Surrogate-model predictions for materials that may not exist

Ca$_4$Al$_6$O$_{12}$Se [I$\bar{4}$3m] by ML-DFT-r2SCAN → stiffness matrix element C$_{11}$ 128 GPa
Ba$_9$Ca$_3$Si$_4$N$_2$F$_2$ [P$\bar{1}$] by ML-r2SCAN+rVV10 shifted to the HSE06 gap → E$_{onset}$ (direct absorption, α = 10/μm) 1.22 eV
La$_3$Nb$_{33}$PdPt$_2$ [C2/m] by ML-DFT-r2SCAN → stiffness matrix element C$_{66}$ 37.6 GPa
Ba$_8$Sr$_2$Nb$_{10}$GaNi [P2/m] by ML-DFT-r2SCAN → volume scaling exponent of the magnetic moment 1.03
Mo(110)–A-type sesquioxide-type La$_2$O$_3$(0001) interface by ML-r2SCAN+rVV10 (remark: this method failed a lab check) → W$_{adh}$ (upper limit 2 × metal surface energy) 1.59 J/m^2
Na$_2$ScNpTe$_4$ [P2/m] by ML-r2SCAN+rVV10 shifted to the HSE06 gap → optical absorption coefficient for vertical transitions at a wavelength of 589 nm 10.6 per μm
cubic LiCl(100) on a c-BN(110) substrate by ML-r2SCAN+rVV10 → interface dipole (ID) -0.35 eV
Ba2Ta2O7 [C2/m], O vacancy by ML-r2SCAN with HSE06 band edges (remark: further charges may be stable) → charge-state transition level (0/-1) under the CBM 0.31 eV
BaGeWO$_6$ [P312] by ML-r2SCAN shifted to the HSE06 gap → ordinary refractive index at 589 nm 2.05
ScTlCr$_2$Bi$_2$O$_{11}$ [Pbcm], for T = 300 K by ML-DFT-r2SCAN → frequency below which phonons contribute 50% of κ$_L$ 49.1 cm^-1
Cs2WS4 [Pnma] by ML-r2SCAN+rVV10 → DOS effective mass m$_d$* of the conduction band 1.76 m₀
SrAgCoF$_6$ [Pmmm] by ML-r2SCAN+U → mean atomic volume 14.3 Å³ per atom